Values estimated by a neural network (not first-principles results)

SnTa₄Se₈ (P6₃/mmc)
functional: ML-r²SCAN
energy of formation: -0.89 eV/atom

glassy hafnium boron tantalum yttrium oxide (Hf₀.₃₃B₀.₃₂Ta₀.₂₃Y₀.₁₂O₁.₈₉₅)
functional: ML-r2SCAN+rVV10
remark: a learned potential made the glass
density: 6.62 g/cm³

(40-3) GdIBr₂ surface (C2/m)
functional: ML-r²SCAN
ionization energy: 7.21 eV

BeSr₂F₆ (C2/m)
functional: ML-r²SCAN
static permittivity: 8.7

glassy S-Se-Ge-As (29 at.% Se, 9 at.% Ge and 6 at.% As, balance S)
functional: ML-r2SCAN with HSE06's shift
remark: a learned potential made the glass; this method failed a lab check
estimated Tauc gap: 2.03 eV

Cs₂HgSiTe₄ (C2)
functional: ML-r2SCAN+rVV10
shear modulus: 6.0 GPa

crystalline HfTiN₂ on an amorphous ZrO₂ substrate
functional: ML-r²SCAN
remark: a learned potential made the glass; this method failed a lab check
effective work function: 3.54 eV

La₂Ni₃ on top of Cd₂SeTe(110)
functional: ML-r2SCAN with HSE06 band edges
remark: this method failed a lab check
electron barrier: -0.36 eV